ML-r²SCAN gives the (10-14) In2Sb6S9O3 surface [R32] (from the bulk band edges) an ionisation energy of 5.60 eV.
ML-G0W0 with spin-orbit coupling predicts that ThBa4Si8H3 [P1] has an estimated energy band gap of 1.12 eV.
ML-HSE06 + SOC gives the Cd0.3125Mg0.6875S0.9375Se0.0625/GaSb0.3125P0.6875 heterojunction on a (001) GaAs0.1875P0.8125 substrate (remark: this method failed a lab check) a valence-band offset (Cd0.3125Mg0.6875S0.9375Se0.0625 minus GaP0.6875Sb0.3125) of -2.22 eV.
an ML model of a dielectric-dependent hybrid + SOC gives the NaSbO3/SrSnO3 heterojunction on a (001) SrTiO3 substrate (remark: this method failed a lab check) a conduction-band offset (SrSnO3 minus NaSbO3) of 1.50 eV.